About these data: all values are estimated by a machine-learned model of the named method and are neither calculated nor measured. Some random noise has been added.

Within ML-r2SCAN, the segregation energy for an extra Mo atom between lattice sites sitting between the Cu film and the SiGe(110) surface (remark: an idealized interface) comes to -1.8 eV.
For Bi on the Si sublattice at the buried interface of RhIn (relaxed from COD 1539275)-covered Si(001) (remark: an idealized interface), we find the ML-r2SCAN dopant segregation energy to be -1.1 eV.
Our ML-r2SCAN estimate of the interfacial segregation energy for the Te_Si substitutional defect at the interface that Si(111) forms with PdH (remark: an idealized interface) is -1.81 eV.
With exchange and correlation described by ML-r2SCAN, the segregation energy (energy change on moving the dopant from inside the semiconductor to its most stable interface site) for an interstitial Na atom in the interfacial region of NbCo2Ga/Si(001) (remark: an idealized interface) is -2.2 eV.
Going by ML-r2SCAN, the best-site segregation energy (interface minus semiconductor interior) for Te substituting for Ge at an interface site in the Mo3Si/Ge(111) stack (remark: an idealized interface) should be -2.3 eV.
Within ML-r2SCAN, the energy of segregation (dopant at the optimal interface site minus dopant in the semiconductor) for the Al-on-Ge substitution at the buried interface of BaSi-covered Ge(111) (remark: an idealized interface) comes to -0.4 eV.
In this work, the segregation energy (best interface site versus semiconductor bulk, negative values favour pile-up) for a single O interstitial at the boundary between Si(110) and a film of Ca5Ge3 (remark: an idealized interface) at the ML-r2SCAN level is about -2.1 eV.
Within the ML-r2SCAN approximation, the interface segregation energy for H at an interstitial site at the junction of Be5Au (relaxed from COD 1510596) and Si(001) (remark: an idealized interface) takes the value -0.7 eV.
